Predictions of a model fitted to DFT for known or invented materials (not calculations).

Pd(111)/C49-type TiSi2(010) by ML-r²SCAN+rVV10 (remark: this method failed a lab check) → work of separation 4.34 J/m²
Pt(111)/RuSi(110) by ML-r²SCAN+rVV10 (remark: this method failed a lab check) → work of separation 4.24 J/m²
Sb(0001) on KTaO3(110) (cubic perovskite structure) by ML-r²SCAN+rVV10 (remark: this method failed a lab check) → work of separation 0.29 J/m²
Pd(001)/ZnTiO3(10−14) by ML-r²SCAN+rVV10 (remark: this method failed a lab check) → work of separation 1.27 J/m²
Cu(111)/RhSi(110) by ML-r²SCAN+rVV10 (remark: this method failed a lab check) → work of separation 2.98 J/m²
W(110)/Ca-terminated CaSnO3(010) by ML-r²SCAN+rVV10 (remark: this method failed a lab check) → work of separation 1.44 J/m²
W(110)/OsB2(110) by ML-r²SCAN+rVV10 (remark: this method failed a lab check) → work of separation 5.16 J/m²
Cu3Au(111)/Li2SiO3(100) by ML-r²SCAN+rVV10 (remark: this method failed a lab check) → work of separation 0.51 J/m²
Na(110)/polar orthorhombic hafnia-type ZrO2(100) by ML-r²SCAN+rVV10 (remark: this method failed a lab check) → work of separation 0.82 J/m²
Al(001)/B-terminated YB2(0001) by ML-r²SCAN+rVV10 (remark: this method failed a lab check) → work of separation 4.17 J/m²
TiN(001)/SrF2(111) by ML-r²SCAN+rVV10 (remark: this method failed a lab check) → work of separation 0.53 J/m²
TiAl(101)/C-terminated WC(0001) by ML-r²SCAN+rVV10 (remark: this method failed a lab check) → work of separation 6.34 J/m²